K5AuSb2 [Pnna] by ML-r2SCAN+rVV10 => hole mass 3.20 m0
Ca5Mn8O13 [R3m] by ML-r2SCAN+U => hole mass 4.1 m0
As2TeS2 [Cc] by ML-r2SCAN+rVV10 => hole mass 0.94 m0
LuCeO4 [P4/mmm] by ML-DFT-r2SCAN => hole mass 1.36 m0